According to ML-r2SCAN, Sc2Cr3NiSbPt6 [P3m1, no. 156] has a plasma frequency of 2.33 eV.
At the ML-r2SCAN level, a solid solution of tin in aluminum at a temperature of 500 K shows a free energy of segregation to grain boundaries of -0.67 eV.
At the ML-r2SCAN with HSE06 band edges level, an ErAs/c-BN(110) Schottky junction (remark: this method failed a lab check; 4f levels left out) shows an electron barrier of 2.60 eV.
At the ML-r2SCAN+rVV10 level, Ac2MgSiN4 [I-4, no. 82] shows a mean electron mass of 0.64 m_e.
According to ML-r2SCAN, TlOCN [Pbcm, no. 57] has an electronic permittivity of 3.67.
At the ML-r2SCAN+rVV10 level, Co7H8FCuNO [P-1] shows a hole mass of 5.6 m_e.
At the ML-r2SCAN level, Zr9Sc9Co4P8 [P4_1, no. 76] shows a bulk modulus of 124 GPa.
According to ML-r2SCAN, V4Si [R32] has an estimated band gap of 0.00 eV.
At the ML-r2SCAN with HSE06's shift level, a-Ge0.32Te0.43Se0.25 (remark: a learned potential made the glass; this method failed a lab check) shows an estimated Tauc gap of 0.75 eV.
At the ML-HSE06 level, the (001) face of MoO3 [Pbcn, no. 60] (from the bulk band edges) shows an ionization energy of 9.14 eV.
At the ML-r2SCAN with HSE06 band edges level, AuAl2 on Si(111) (remark: this method failed a lab check) shows an electron barrier of 0.74 eV.
According to ML-r2SCAN, a-Zr0.46Al0.34Lu0.2O1.73 (remark: a learned potential made the glass) has a static dielectric constant of 16.7.
At the ML-r2SCAN level, Sc2Cu5Al5 [Pmmm, no. 47] shows an energy of formation of -0.41 eV/atom.
At the ML-HSE06 level, C12H16FeF6O2S2 [P-1, no. 2] shows an estimated band gap of 4.21 eV.
According to ML-r2SCAN+U and PBEsol+U, VW3F9 [P-31m, no. 162] has a static permittivity of 4.95.
At the ML-r2SCAN with HSE06's shift level, amorphous silicon aluminum oxynitride (Al/(Si+Al) = 0.17, N/(N+O) = 0.38) (remark: a learned potential made the glass; this method failed a lab check) shows an estimated Tauc gap of 5.45 eV.